| Crystal | Space group | Method | Result |
|---|---|---|---|
| intermetallic MgCrSn4 | I4/mcm, tetragonal | ML-r2SCAN | interband ε2 (0.5 eV) 77 |
| Tl2Sn2H3F3 | Pnma, orthorhombic | ML-r2SCAN + SOC | conduction spin splitting 0 meV |
| ScY2AgAu2Al3 | P1 | ML-r2SCAN | sunlight absorbed by an opaque piece 42 % |
| iron cobalt boride Fe3CoB2 | Pmc21, orthorhombic | ML-r2SCAN | daylight through a 10 nm film 21 % |
| strontium copper silicide SrCu6Si2 | P4/mmm, tetragonal | ML-r2SCAN | lowest plasmon 14 eV |
| Mg2Zn2SiAu5 | Pnma, orthorhombic | ML-r2SCAN | colour CIELAB (L*) 88 |
| yttrium gallium oxide YGaO3 | I4/mcm, tetragonal | ML-HSE06 | birefringence 0.04 |
| Cs2Tl2Pb | P321 | ML-r2SCAN | interband ε2 (5 eV) 2.6 |
| potassium barium chloride K2Ba3Cl8 | C2, monoclinic | ML-r2SCAN+rVV10 shifted to the HSE06 gap | birefringence at long wavelengths 0.006 |
| intermetallic Ca2Rh3IrZn4 | P-4m2, tetragonal | ML-r2SCAN | permittivity at 633 nm (ε2) 19 |
| lutetium selenide Lu5Se | Cm, monoclinic | ML-r2SCAN | resistivity times mean free path along worst axis 88 ×10⁻¹⁶ Ω m² |
| strontium aluminum silicide SrAl5Si2 | Immm, orthorhombic | ML-r2SCAN | width of hyperbolic range 0.00 eV |